Estimates, from a fitted model

Columns: ML-estimated thermal conductivity k [W/(cm K)]; ML-estimated coefficient of linear thermal expansion [10⁻⁶/K]
Bi2Cl3I6Rb3 = 0.00236, 33.5
NaAsN2 = 0.131, 11.7
rubidium dysprosium copper selenide (Rb2.99Dy2Cu1.01Se5) (Pnnm, #58) = 0.0089, 19.8
intermetallic GaTa3 = 0.116, 7.1
intermetallic Ba3Cu4Pt4 = 0.256, 13.1
ZrSi0.97Ge0.03O4 (I4_1/amd, #141) = 0.123, 3.6
Cu3LiTe2 = 0.0100, 21.7
MgBF5 = 0.0421, 16.1